Surrogate-model predictions

{"compound": "V(110)/LiYF4(101)", "method": "surrogate r2SCAN+rVV10", "remark": "this method failed a lab check: a work of adhesion's change between two substrates", "W_sep [J m⁻²]": 0.76}
{"compound": "AgGaSe2(103) on Ba2TiO4(010)", "method": "surrogate r2SCAN+rVV10", "W_sep [J m⁻²]": 0.81}
{"compound": "bcc W(100) on ZnSnO3(11-20)", "method": "surrogate r2SCAN+rVV10", "remark": "this method failed a lab check: work of separation", "W_sep [J m⁻²]": 3.75}
{"compound": "Hf2Te(100) on BiI3(0001)", "method": "surrogate r2SCAN+rVV10", "remark": "this method failed a lab check: work of separation", "W_sep [J m⁻²]": 0.74}
{"compound": "LiO(11-20) on BaSrTi2O6(100) [perovskite (110)]", "method": "surrogate r2SCAN+rVV10", "W_sep [J m⁻²]": 1.85}
{"compound": "Os(0001) on AlF3(10−10) (rhombohedral trifluoride structure)", "method": "surrogate r2SCAN+rVV10", "remark": "this method failed a lab check: a work of adhesion's change between two substrates", "W_sep [J m⁻²]": 0.34}
{"compound": "Fd-3m SrPd2(100) on Fm-3m BaO(100)", "method": "surrogate r2SCAN+rVV10", "remark": "this method failed a lab check: work of separation", "W_sep [J m⁻²]": 1.33}
{"compound": "Os(0001)/MgO(001)", "method": "surrogate r2SCAN+rVV10", "remark": "this method failed a lab check: a work of adhesion's change between two substrates", "W_sep [J m⁻²]": 0.99}